These calculated values have been blurred a little, so none is exact

1. monoclinic hafnium oxide, O-W pair (Oᵢ–W_Hf): approximate DFT-HSE06 binding energy (positive if they attract) (W_Hf(+2) + O_i(-2) → W_Hf–O_i(0)) 1.43 eV